Estimated by a model fitted to DFT

crystal & symmetry & system & functional & remark & result \\
\hline
monoclinic HfO2 & P21/c & As on O's site next to interstitial Cu & ML-HSE06 & - & pair binding energy (energy cost of separating the pair) for As$_{O}^{+}$ + Cu$_{i}^{2+}$ → (As$_{O}$–Cu$_{i}$)$^{3+}$ 0.23 eV \\
monoclinic ZrO$_2$ & P2$_1$/c & defect pair of interstitial Cr and an In atom occupying a Zr lattice site & ML-estimated HSE06 & shallow levels aren't counted & ε(3+/2+) − E$_v$ 0.2 eV \\
C1 Si1 & P6$_3$mc & migration of the Cl$_{C}$–v$_{C}$ pair, 4H, charge state -1 & ML-predicted r2SCAN & - & migration barrier 3.67 eV \\
In1 P1 & - & defect pair of a C atom occupying a P lattice site and a Ba atom occupying an In lattice site & ML-HSE06 & - & pair binding energy (energy cost of separating the pair) for Ba$_{In}^{0}$ + C$_{P}^{-}$ → (Ba$_{In}$–C$_{P}$)$^{-}$ 0.5 eV \\
hafnon (HfSiO$_4$) & - & defect pair of a Zn atom occupying a Hf lattice site and a La atom occupying a Hf lattice site & ML-predicted HSE06 & - & pair binding energy (energy cost of separating the pair) for La$_{Hf}^{+}$ + Zn$_{Hf}^{0}$ → (La$_{Hf}$–Zn$_{Hf}$)$^{+}$ 0.83 eV \\
Si & - & defect pair of interstitial Co and substitutional Cl & ML-estimated HSE06 & - & pair binding energy (energy cost of separating the pair) for Cl$_{Si}^{0}$ + Co$_{i}^{0}$ → (Cl$_{Si}$–Co$_{i}$)$^{0}$ 1.33 eV \\
Al1 N1 & - & Bi interstitial migration, charge state +5 & estimated HSE06 & - & migration barrier 2.78 eV \\
wurtzite GaN & P63mc & Si on N's site next to a vacancy of N & ML-predicted HSE06 & - & pair binding energy (energy cost of separating the pair) for neutral pair from neutral constituents 2.62 eV \\